Estimated by a model fitted to DFT

| Compound | Functional | Work of separation (WoS) [J m-2] |
|---|---|---|
| cubic Nb3Sn(111)/rhombohedral Y2C(0001) | ML-estimated r2SCAN+rVV10 | 2.4 |